{"compound": "W8PtS8", "space_group": "Fm-3m", "system": "Va(W)^{×}, W-rich", "method": "ML-r2SCAN meta-GGA", "defect formation energy (no ionic relaxation) [eV]": 2.18}
{"compound": "Ba3SrCo8Si8", "space_group": "P4mm", "system": "Va(Si)^{×}, Si-rich", "method": "ML-r2SCAN meta-GGA", "defect formation energy (no ionic relaxation) [eV]": 3.09}
{"compound": "WPCCl7", "space_group": "P21/c", "system": "Va(W)^{×}, W-rich", "method": "ML-r2SCAN+rVV10", "defect formation energy (no ionic relaxation) [eV]": 9.9}
{"compound": "Pd5Zn3", "space_group": "Pbam", "system": "Va(Zn)^{×}, Zn-rich", "method": "ML-r2SCAN meta-GGA", "defect formation energy (no ionic relaxation) [eV]": 2.28}
{"compound": "Li3Nb6O11", "space_group": "P-3m1", "system": "Va(Li)^{×}, Li-rich", "method": "ML-r2SCAN meta-GGA", "defect formation energy (no ionic relaxation) [eV]": 2.72}
{"compound": "La2WO6", "space_group": "P212121", "system": "neutral O vacancy, O-rich", "method": "ML-r2SCAN meta-GGA", "defect formation energy (no ionic relaxation) [eV]": 6.0}
{"compound": "HfSc3", "space_group": "I4/mmm", "system": "Va(Hf)^{×}, Hf-rich", "method": "ML-r2SCAN meta-GGA", "defect formation energy (no ionic relaxation) [eV]": 2.30}
{"compound": "La3Rh4Ge4", "space_group": "I-43m", "system": "Va(La)^{×}, La-rich", "method": "ML-r2SCAN meta-GGA", "defect formation energy (no ionic relaxation) [eV]": 3.66}
{"compound": "AlMgAsO", "space_group": "R-3m", "system": "Va(O)^{×}, O-rich", "method": "ML-r2SCAN meta-GGA", "defect formation energy (no ionic relaxation) [eV]": 6.8}
{"compound": "N6CuO12", "space_group": "R-3", "system": "Va(O)^{×}, O-rich", "method": "ML-r2SCAN meta-GGA", "defect formation energy (no ionic relaxation) [eV]": 1.49}
{"compound": "ScPd2As2", "space_group": "P4/mmm", "system": "Va(Pd)^{×}, Pd-rich", "method": "ML-r2SCAN meta-GGA", "defect formation energy (no ionic relaxation) [eV]": 0.72}
{"compound": "Y3ScSb2", "space_group": "Ibam", "system": "Va(Sc)^{×}, Sc-rich", "method": "ML-r2SCAN+rVV10", "defect formation energy (no ionic relaxation) [eV]": 1.52}
{"compound": "Mg2CrZnN4", "space_group": "P2/m", "system": "Va(Zn)^{×}, Zn-rich", "method": "ML-r2SCAN meta-GGA", "defect formation energy (no ionic relaxation) [eV]": 4.13}
{"compound": "CaSiO3", "space_group": "P212121", "system": "Va(O)^{×}, O-rich", "method": "ML-r2SCAN meta-GGA", "defect formation energy (no ionic relaxation) [eV]": 6.6}
{"compound": "HfNi2Sn2", "space_group": "I4/mmm", "system": "neutral Ni vacancy, Ni-rich", "method": "ML-r2SCAN meta-GGA", "defect formation energy (no ionic relaxation) [eV]": 0.65}
{"compound": "MgGe2", "space_group": "Cmcm", "system": "Va(Ge)^{×}, Ge-rich", "method": "ML-r2SCAN meta-GGA", "defect formation energy (no ionic relaxation) [eV]": 1.36}